Neural-network predictions for possibly hypothetical materials (not first-principles results):

Calculations on CoB2S4O16 (P-1) with ML-r2SCAN and r2SCAN+rVV10 yield an electronic permittivity of 2.57.
Calculations on MgPdF6 (P-31c) with ML-PBE0 yield an electronic permittivity of 2.55.
With ML-DFT (r2SCAN), we obtain for PGeTe3 (R-3) an electronic permittivity by r2SCAN of 15.6.
Calculations on LiMg2GaSe4 (I-42m) with ML-DFT (r2SCAN) yield an electronic permittivity by r2SCAN of 4.70.
Calculations on SrBi2Se4 (Pnma) with ML-r2SCAN and r2SCAN+rVV10 yield an electronic permittivity of 11.2.
With ML-hybrid DFT (HSE06), we obtain for ordered Sr0.75Ca0.25S (Cmmm) an electronic permittivity of 4.29.
Calculations on RbNbZnF7 (Pnma) with ML-hybrid DFT (HSE06) yield an electronic permittivity of 2.19.
With ML-hybrid DFT (HSE06), we obtain for RaCo2(AsO4)2 (R-3) an electronic permittivity of 3.32.
With ML-DFT (r2SCAN), we obtain for Ca3GeO5 (I4/mcm) an electronic permittivity by r2SCAN of 3.36.
Calculations on Rb2ZrAs2 (Ibam) with ML-DFT (r2SCAN) yield an electronic permittivity by r2SCAN of 6.10.
Calculations on LiTmW2O8 (P2/c) with ML-hybrid DFT (HSE06) yield an electronic permittivity of 3.92.
With ML-r2SCAN and r2SCAN+rVV10, we obtain for BaAg2ZrSe4 (I222) an electronic permittivity of 7.25.
With ML-DFT (r2SCAN), we obtain for SnBi2(Te3O8)(TeO3)2 (C2/c) an electronic permittivity of 4.70.
With ML-DFT (r2SCAN), we obtain for TlSr2IO6 (R3) an electronic permittivity of 3.91.
With ML-DFT-PBEsol, we obtain for Zr4O7(O2) (P1) an electronic permittivity of 5.49.
With ML-DFT (r2SCAN), we obtain for Li2PbO2 (R-3m) an electronic permittivity of 5.10.